Surrogate-model predictions

[ML-r2SCAN+rVV10] Pm-3m Ni3Ge(111)/Fm-3m Mg2Si(111) (remark: this method failed a lab check: work of separation): ideal work of separation = 1.9 J/m^2
[ML-r2SCAN+rVV10] P4/nmm CuMnAs(001)/R-3m Ba3As2O8(01-12) (remark: this method failed a lab check: work of separation): ideal work of separation = 0.8 J/m^2
[ML-r2SCAN+rVV10] P63/mmc Er(10-10) on R-3c LaAlO3(01-12) (remark: this method failed a lab check: work of separation): ideal work of separation = 2.1 J/m^2
[ML-r2SCAN+rVV10] Pmn21 Ag3PS4(010) on R-3m Bi2Te2Se(0001): ideal work of separation = 0.3 J/m^2
[ML-r2SCAN+rVV10] Fd-3m YNi2(111) on Pmmn Ag3Sn(100): ideal work of separation = 2.5 J/m^2
[ML-r2SCAN+rVV10] R-3c MgCO3(10-14) on Fm-3m KI(100): ideal work of separation = 0.3 J/m^2
[ML-r2SCAN+rVV10] P63/mcm Hf5Ge3(10-10)/I41/amd Sn(110): ideal work of separation = 2.7 J/m^2
[ML-r2SCAN+rVV10] P63mc CdS(0001)A/R-3m Sb2Te2Se(0001): ideal work of separation = 0.2 J/m^2
[ML-r2SCAN+rVV10] P4/mmm Sr2Nb5O9(001)/I4/mmm K2MgH4(001) (remark: this method failed a lab check: work of separation): ideal work of separation = 1.6 J/m^2
[ML-r2SCAN+rVV10] Pnnm CuSe2(001)/P63/mmc Ti2GaC(0001): ideal work of separation = 4.2 J/m^2
[ML-r2SCAN+rVV10] Pm-3m CoGa(110) on P42/mnm IrO2(100): ideal work of separation = 2.5 J/m^2
[ML-r2SCAN+rVV10] Fm-3m KF(100)/I-42m NiSi3P4(100): ideal work of separation = 0.2 J/m^2
[ML-r2SCAN+rVV10] Fm-3m Au(111) on Pnnm FeSe2(001) (remark: this method failed a lab check: work of separation): ideal work of separation = 1.3 J/m^2
[ML-r2SCAN+rVV10] P4mm PbTiO3(100)/Cmcm DyCl3(010): ideal work of separation = 0.4 J/m^2
[ML-r2SCAN+rVV10] Fd-3m C(111)/Fm-3m Li3Sb(111): ideal work of separation = 1.9 J/m^2
[ML-r2SCAN+rVV10] Pm-3m ErMg(110)/F-43m GaN(110) (remark: this method failed a lab check: work of separation): ideal work of separation = 2.9 J/m^2
[ML-r2SCAN+rVV10] R-3m NaHF2(11-20) on R-3m Bi2Te3(0001): ideal work of separation = 0.2 J/m^2
[ML-r2SCAN+rVV10] Cmcm ZrSi(001)/P2/c ScTaO4(110) (remark: this method failed a lab check: work of separation): ideal work of separation = 1.5 J/m^2
[ML-r2SCAN+rVV10] P42/mnm GeO2(110)/Fd-3m ZnRh2O4(110): ideal work of separation = 1.9 J/m^2
[ML-r2SCAN+rVV10] Fm-3m VN(100)/Fm-3m Ag(111): ideal work of separation = 1.3 J/m^2
[ML-r2SCAN+rVV10] Pm-3m SrMg(100)/P4/nmm LaSF(001) (remark: this method failed a lab check: work of separation): ideal work of separation = 1 J/m^2
[ML-r2SCAN+rVV10] Fm-3m Ag(110)/P42/mnm RuIn3(101) (remark: this method failed a lab check: work of separation): ideal work of separation = 2.1 J/m^2
[ML-r2SCAN+rVV10] I4/mcm Ta2Ni(211)/Pnnm NiSb2(010): ideal work of separation = 3 J/m^2
[ML-r2SCAN+rVV10] Fm-3m AcH2(111)/P3121 BiPO4(0001) (remark: this method failed a lab check: work of separation): ideal work of separation = 1.8 J/m^2
[ML-r2SCAN+rVV10] Cmcm BaZnOS(001)/F-43m GaSb(100): ideal work of separation = 0.6 J/m^2
[ML-r2SCAN+rVV10] Pm-3m ScAl3(111)/Fm-3m PbF2(110) (remark: this method failed a lab check: work of separation): ideal work of separation = 0.7 J/m^2
[ML-r2SCAN+rVV10] Fm-3m Cu(111)/F-43m GaAs(110) (remark: this method failed a lab check: work of separation): ideal work of separation = 1.7 J/m^2
[ML-r2SCAN+rVV10] Fm-3m CaF2(111) on R-3m KErS2(0001): ideal work of separation = 0.2 J/m^2
[ML-r2SCAN+rVV10] F-43m NiMnSb(100)/F-43m TaRuSb(100) (remark: this method failed a lab check: work of separation): ideal work of separation = 3 J/m^2
[ML-r2SCAN+rVV10] Pa-3 PdSb2(100)/P42/mnm SnO2(100) (remark: this method failed a lab check: work of separation): ideal work of separation = 0.7 J/m^2
[ML-r2SCAN+rVV10] P-43m Cu3NbS4(110) on R-3m RbDyO2(10-14): ideal work of separation = 0.9 J/m^2
[ML-r2SCAN+rVV10] P-62m NaO(10-10)/Pnma LaYO3(001): ideal work of separation = 1.9 J/m^2